Output of a DFT surrogate for possibly hypothetical materials (not simulated directly):

| Formula | Method | Remark | Effective workfunction Φ_eff [eV] |
|---|---|---|---|
| SiO2 with an Ag3Os metal gate | ML-r2SCAN meta-GGA | a learned potential made the glass; this method failed a lab check | 3.98 |
| crystalline YTiN2 on amorphous HfSiO4 | ML-r2SCAN meta-GGA | a learned potential made the glass; this method failed a lab check | 3.72 |
| Al2O3 with a crystalline Zr3W metal gate, with 2 O/nm² at the interface | ML-r2SCAN meta-GGA | a learned potential made the glass; this method failed a lab check | 3.66 |
| ZrO2 with a BaRu metal gate, with 4.5 O/nm² at the interface | ML-r2SCAN meta-GGA | a learned potential made the glass; this method failed a lab check | 3.47 |
| Al2O3 with a crystalline Zr3MoN4 metal gate, with 7 O/nm² at the interface | ML-r2SCAN meta-GGA | a learned potential made the glass; this method failed a lab check | 5.13 |
| HfO2 with a Sr3Au metal gate | ML-r2SCAN meta-GGA | a learned potential made the glass; this method failed a lab check | 3.24 |
| Al2O3 with a crystalline Sr metal gate, with 2 O/nm² at the interface | ML-r2SCAN meta-GGA | a learned potential made the glass; this method failed a lab check | 3.15 |
| Sb3Ru on amorphous Al2O3 | ML-r2SCAN meta-GGA | a learned potential made the glass; this method failed a lab check | 4.73 |